Estimates, from a fitted model

Columns: ML-estimated bandgap [electron-volts]; ML-estimated highest optical phonon frequency [cm⁻¹]; ML-estimated thermal conductivity [W/(m K)]; ML-estimated Debye characteristic temperature [kelvin]; ML-estimated modulus of rigidity [GPa]
In0.94Ga0.2As0.8P0.06 is 0.51, 300, 2.74, 240, 29
indium gallium mercury selenide (In1.11Ga0.89HgSe4) (I-4) is 1.7, 251, 1.03, 190, 18
aluminum gallium arsenide (Al0.91Ga0.09As) (F-43m) is 2.2, 385, 23.5, 380, 42
Si1 Sm1 Te3 is 1.0, 442, 0.81, 180, 16
potassium tin bromide (KSn2Br5) (I4/mcm) is 3.2, 175, 0.478, 140, 8
K2PdS10 is 1.8, 512, 1.55, 210, 9
Ag1 Br2 I1 Rb2 is 3.3, 149, 0.352, 120, 6.8
Al2 Si1 Te3 is 1.9, 467, 2.83, 200, 15
calcium tungsten molybdenum oxide (CaW0.88Mo0.12O4) is 4.5, 926, 3.07, 340, 37
selenium monoxide is 3.1, 676, 3.74, 190, 11
Br6Rb2Se (Fm-3m) is 2.0, 223, 0.57, 140, 7.8
InTe0.97S0.03 is 0.38, 147, 0.81, 170, 16
P7.3As0.7S8.1 is 2.7, 606, 1.96, 220, 8
Li2.97Hf0.03MgMnN3 is 1.3, 813, 5.4, 620, 63
Bi1 Cu2 O10 P1 Se1 is 2.5, 1118, 2.08, 310, 26
Ag6PSe0.5S4.5Cl (F-43m) is 2.0, 505, 0.233, 160, 11
B0.0006CuSb1.02As0.0094S0.15Se1.81 is 1.1, 277, 1.03, 210, 21
silver copper gallium telluride (Ag0.99Cu0.01GaTe2) is 1.3, 208, 1.66, 180, 18
Sr2InPO6 is 4.6, 973, 2.75, 490, 72
Mg2Ge0.25Si0.75 is 0.76, 285, 4.02, 550, 48
magnesium hexaboride (Pm-3m) is 1.7, 1099, 23.6, 1100, 140
Rb2TiSe8 is 1.3, 328, 0.58, 170, 10
indium gallium arsenide (In0.47Ga0.53As) (F-43m) is 0.77, 254, 10.7, 280, 36
Ba0.3Ca1.7Si is 1.2, 268, 1.36, 320, 23